Machine-learning estimates, not calculations

According to ML-r²SCAN+rVV10, cubic Fe(100)/hexagonal WSe2(0001) (remark: this method failed a lab check: work of separation) has a W_sep of 1.2 J m⁻². According to ML-r²SCAN+rVV10, Pm-3m PrCd(111) on Pnma NdGaO3(110) (remark: this method failed a lab check: work of separation) has a W_sep of 2 J m⁻². According to ML-r²SCAN+rVV10, R3m GeTe(11-20) on I4/mmm Bi2O2Te(112) has a W_sep of 0.5 J m⁻². According to ML-r²SCAN+rVV10, cubic InSb(110)/orthorhombic Ba2ZnAs2(010) has a W_sep of 0.5 J m⁻². According to ML-r²SCAN+rVV10, orthorhombic HfSi(210)/cubic Nb3Sn(100) has a W_sep of 3.7 J m⁻². At the ML-r²SCAN+rVV10 level, cubic V3Sn(110)/rhombohedral Pt3Te4(0001) shows a W_sep of 3 J m⁻². At the ML-r²SCAN+rVV10 level, LiYF4(112) covered by Cu(001) (remark: this method failed a lab check: a work of adhesion's change between two substrates) shows a W_sep of 0.5 J m⁻². At the ML-r²SCAN+rVV10 level, bcc Ta(110)/monoclinic NbAs2(20-1) shows a W_sep of 4.7 J m⁻². At the ML-r²SCAN+rVV10 level, hexagonal Re(0001)/monoclinic Pd7Se2(001) shows a W_sep of 3.4 J m⁻². At the ML-r²SCAN+rVV10 level, cubic Nb3Pt(110)/hexagonal TiB2(10-11) shows a W_sep of 4.6 J m⁻². According to ML-r²SCAN+rVV10, tetragonal V5Si3(100)/marcasite-type OsSb2(110) (remark: this method failed a lab check: work of separation) has a W_sep of 3 J m⁻². At the ML-r²SCAN+rVV10 level, fcc Pt(110)/orthorhombic Bi2TeO5(100) (remark: this method failed a lab check: work of separation) shows a W_sep of 1.3 J m⁻².